Neural-network predictions

ML-r2SCAN predicts that Li2Ge2O5 [Pbcn] has a largest ωLO among the polar modes of 931 1/cm.

ML-r²SCAN+rVV10 and HSE06 predicts that O5Te2Zn [No. 15] has a largest ωLO among the polar modes of 807 1/cm.

ML-r²SCAN and r²SCAN+rVV10 gives CaF2O6S2 [No. 68] a largest ωLO among the polar modes of 1371 1/cm.

ML-r²SCAN+rVV10 and r²SCAN predicts that AlCs2NaP2 [No. 72] has a largest ωLO among the polar modes of 368 1/cm.

ML-r2SCAN predicts that F5K4Tl [No. 87] has a largest ωLO among the polar modes of 323 1/cm.

ML-r²SCAN and r²SCAN+rVV10 gives Sn5SrTe6 [No. 146] a largest ωLO among the polar modes of 148 1/cm.

ML-r2SCAN gives Pb27TiSn8Te36 [Pmm2] a largest ωLO among the polar modes of 159 1/cm.

ML-r²SCAN+rVV10 and r²SCAN gives Ba2CaSe3 [No. 164] a largest ωLO among the polar modes of 227 1/cm.